Neural-network predictions for real and hypothetical materials (not calculations)

With ML-HSE06 on a learned potential's paths, we obtain for Zn vacancy diffusion in Be2Zn2Te3Se (P-3m1, trigonal) (ion charge: 1, path: the easiest) an Em of 1.01 eV.
Calculations on melt-quenched amorphous GeTaTiON (21.2 at.% Ge, 11.3 at.% Ta, 1.7 at.% Ti, 49.4 at.% O and 16.5 at.% N) with ML-r2SCAN (remark: a learned potential made the glass) yield a formation energy of -1.98 eV/atom.
With ML-r2SCAN, we obtain for amorphous SiO2/HfO2 with a mixed-oxide dipole layer (50% Ba, 50% Ho) (remark: a learned potential made the glass; this method failed a lab check; the HfO2 is largely crystalline) a ΔVt of -0.921 V.
With ML-r2SCAN with HSE06 band edges, we obtain for Bi_i in CaBi2S4 (Pnma, orthorhombic) (at the defect's most favorable μ limit) (remark: further charges may be stable) a defect formation energy at mid-gap of 1.31 eV.
With ML-r2SCAN, we obtain for Cu3MoP2N2 (P2, monoclinic) an electron-phonon resistivity at 300 K of 46.0 uOhm cm.
With ML-r2SCAN+rVV10, we obtain for amorphous Sb64Te36 (remark: a learned potential made the glass) a formation energy of 0.06 eV/atom.
Calculations on ScAlCoO5 (Pnma, orthorhombic) with ML-r2SCAN+U and HSE06 yield a high-frequency dielectric constant of 5.45.
Calculations on the (001) surface of KV4Se6S2 (Cm, monoclinic) with ML-RPBE yield a HCOO adsorption energy using the revised PBE functional of Hammer, Hansen and Nørskov of -0.36 eV.
Calculations on melt-quenched amorphous Sb-Ge-Te (23 at.% Ge and 22 at.% Te, balance Sb) with ML-r2SCAN+rVV10 (remark: a learned potential made the glass) yield a mass density of 5.93 g/cm³.
With ML-r2SCAN+rVV10, we obtain for a Cu(001) coating on Ti-ended Mn5Si3-structured Ti5Si3(10−11) (remark: this method failed a lab check) a work of interfacial separation per unit area of 3.40 J m⁻².
With ML-r2SCAN, we obtain for NaSn4CuO4(CO3)2 (P-1, triclinic) a low-frequency dielectric constant of 15.3.
Calculations on I4/mmm Pt2Si(100) on Fm-3m Cu(110), fit 4 with ML-r2SCAN+rVV10 (remark: this method failed a lab check) yield an interface separation energy of 3.19 J m⁻².
With ML-r2SCAN, we obtain for CuMgInBr3 (C222_1, orthorhombic) a low-frequency dielectric constant of 15.6.
Calculations on the (-135) surface of Er3Zn6Cd3B11O30 (P1, triclinic) with ML-r2SCAN yield a surface energy γ of 0.96 J m⁻².
With ML-r2SCAN+rVV10 with HSE06 band edges, we obtain for orthorhombic MgB7(001) deposited on cubic C(111) a barrier height for holes going from the film to the substrate of 0.04 eV.
With ML-HSE06, we obtain for tungsten sulfide selenide (Pnma, orthorhombic) a high-frequency dielectric constant of 10.7.